# Predictions of a model fitted to DFT for materials that may not exist

Li$_3$Ge$_2$Si$_3$Sb$_6$ (I-43m)
functional: ML-r2SCAN+rVV10
mass per unit volume: 4.43 g/cc

Sr15CoNi2C12 (Pmn21)
functional: ML-r2SCAN+rVV10
spin polarization at the Fermi level: 0 %

amorphous FeMgZn (atomic ratio Fe:Mg:Zn = 72:19:9)
functional: ML-DFT-r2SCAN
remark: a learned potential made the glass
average coordination number Z: 12.3

ScMg$_2$Zr$_2$ (P2/m)
functional: ML-DFT-r2SCAN
absorption cross section per unit volume of a small sphere in water from 700 to 1350 nm: 3.92 μm²/μm³

Ag3Au12Al (I4/mmm)
functional: ML-DFT-r2SCAN
visible transmittance T$_{vis}$ at a film thickness of 10 nm: 54.2 %

La$_4$ZnSi$_3$Ge$_3$Br (Amm2)
functional: ML-DFT-r2SCAN
solar absorptance α$_s$ (opaque): 48.4 %

GeLa$_2$Cl$_2$ (P-3m1)
functional: ML-r2SCAN shifted to the HSE06 gap + spin-orbit coupling
predicted energy difference ΔE (absorption onset minus band gap): 0.173 eV

GeTe$_3$ (P4/mmm)
functional: ML-r2SCAN+rVV10
mass per unit volume: 6.59 g/cc